Q: What does ML-r²SCAN with HSE06's shift give for Te-Mg-Sc glass (34 at.% Mg and 18 at.% Sc, balance Te) (remark: a learned potential made the glass; this method failed a lab check)?
A: The predicted Tauc bandgap Eg is 2.21 eV.

Task: estimate the ML model of a learned potential result for amorphous Y45Al31Si24 oxide.
Answer: mass density ρm 3.92 g/cc